Approximate values from a learned model for real and hypothetical materials

We ran ML-r2SCAN meta-GGA on Ir on BeTe(110) and found that its interfacial energy γ is 1.38 J/m².
We ran ML-r2SCAN meta-GGA on Yb3Si5 deposited on CdTe (110) and found that its interfacial energy γ is 0.11 J/m².
When Ir2P deposited on InAlP2 (001) is calculated with ML-r2SCAN meta-GGA, the interfacial energy γ is 0.70 J/m².
We ran ML-r2SCAN meta-GGA on NiAl deposited on GaSb (110) and found that its interfacial energy γ is 1.19 J/m².
We ran ML-r2SCAN meta-GGA on NbN deposited on InAlP2 (110) and found that its interfacial energy γ is 0.55 J/m².
We ran ML-r2SCAN meta-GGA on MgEr on AlGaSb2(001) and found that its interfacial energy γ is -0.98 J/m².
When V3Sn deposited on Ge (111) is calculated with ML-r2SCAN meta-GGA, the interfacial energy γ is 0.55 J/m².
We ran ML-r2SCAN meta-GGA on ScRu deposited on BeTe (110) and found that its interfacial energy γ is -0.40 J/m².
We ran ML-r2SCAN meta-GGA on Nb6C5 deposited on Ge (110) and found that its interfacial energy γ is 1.10 J/m².
We ran ML-r2SCAN meta-GGA on ScAu on 6H-SiC(0001) and found that its interfacial energy γ is 1.49 J/m².
When CuTe on Si(111) is calculated with ML-r2SCAN meta-GGA, the interfacial energy γ is 0.31 J/m².
When Ti5Si3 deposited on AlAs (001) is calculated with ML-r2SCAN meta-GGA, the interfacial energy γ is 0.84 J/m².
We ran ML-r2SCAN meta-GGA on Zr3Cu4Si2 deposited on InAs (100) and found that its interfacial energy γ is 0.20 J/m².
When Hf5Si3 on Si(110), with segregated Mg is calculated with ML-r2SCAN meta-GGA, the interfacial energy γ is 0.90 J/m².
We ran ML-r2SCAN meta-GGA on Nb4N5 deposited on O-terminated diamond (111) and found that its interfacial energy γ is -4.61 J/m².
When RhSi on F-terminated diamond(111) is calculated with ML-r2SCAN meta-GGA, the interfacial energy γ is -3.89 J/m².